Estimates for ideal, clean interfaces

{"compound": "Ni3Sn4(100)/Ta2AlC(0001)", "method": "estimated r²SCAN+rVV10", "work per unit area to separate the interface into two free surfaces [J/m^2]": 3.91}
{"compound": "Mo3Te4(01-12)/Fe(110)", "method": "estimated r²SCAN+rVV10", "work per unit area to separate the interface into two free surfaces [J/m^2]": 1.44}
{"compound": "RuB2(001)/ScAl3(100)", "method": "estimated r²SCAN+rVV10", "work per unit area to separate the interface into two free surfaces [J/m^2]": 4.14}
{"compound": "P42/mnm IrO2(110) on Pnnm CaCl2(100)", "method": "estimated r²SCAN+rVV10", "remark": "this method failed a lab check: work of separation", "work per unit area to separate the interface into two free surfaces [J/m^2]": 1.52}
{"compound": "HoRh(110)/Ru7B3(11-20)", "method": "estimated r²SCAN+rVV10", "work per unit area to separate the interface into two free surfaces [J/m^2]": 3.96}
{"compound": "NdB6(111)/TbZn(111)", "method": "estimated r²SCAN+rVV10", "work per unit area to separate the interface into two free surfaces [J/m^2]": 2.31}
{"compound": "Li(110)/IrO2(110)", "method": "estimated r²SCAN+rVV10", "work per unit area to separate the interface into two free surfaces [J/m^2]": 3.6}
{"compound": "Pm-3m VRh3(110) on R-3m AgScO2(11-20)", "method": "estimated r²SCAN+rVV10", "remark": "this method failed a lab check: work of separation", "work per unit area to separate the interface into two free surfaces [J/m^2]": 1.99}
{"compound": "Ba2ZnBi2(010)/cubic CuI(110)", "method": "estimated r²SCAN+rVV10", "work per unit area to separate the interface into two free surfaces [J/m^2]": 0.55}
{"compound": "Ca4As2O(001)/InP(110)", "method": "estimated r²SCAN+rVV10", "work per unit area to separate the interface into two free surfaces [J/m^2]": 0.63}
{"compound": "RuAl(110)/Cu3Au(110)", "method": "estimated r²SCAN+rVV10", "work per unit area to separate the interface into two free surfaces [J/m^2]": 3.35}
{"compound": "Nb3Au(110)/ScPO4(100)", "method": "estimated r²SCAN+rVV10", "remark": "this method failed a lab check: work of separation", "work per unit area to separate the interface into two free surfaces [J/m^2]": 1.42}